Surrogate-model predictions

1. F-43m LuNiSb(110) on R-3m RbLaS2(10-14): ML-predicted r2SCAN+rVV10 ideal work of separation 0.86 J/m²
2. tetragonal V$_{5}$Si$_{3}$(100) on bcc V(100): ML-predicted r2SCAN+rVV10 ideal work of separation 4.81 J/m²
3. tetragonal BaHI(001) on orthorhombic SrH$_{2}$(011): ML-predicted r2SCAN+rVV10 ideal work of separation 0.21 J/m²
4. hexagonal Tc(10-11) on orthorhombic Ag$_{3}$Sn(100): ML-predicted r2SCAN+rVV10 ideal work of separation 3.21 J/m²
5. Sr(111) on YB2(10−11) (aluminium diboride structure): ML-predicted r2SCAN+rVV10 (remark: this method has passed no lab check, and failed one on pairs that react) ideal work of separation 1.37 J/m²
6. Fm-3m Ac(111) on P213 OsSi(100): ML-predicted r2SCAN+rVV10 (remark: this method failed a lab check: work of separation) ideal work of separation 3.53 J/m²
7. D03 LaMg$_{3}$(111) on CsCl-type TmTl(100): ML-predicted r2SCAN+rVV10 ideal work of separation 2.23 J/m²
8. I4/mmm MoSi2(110) on P-3m1 NiTe2(0001): ML-predicted r2SCAN+rVV10 ideal work of separation 1.32 J/m²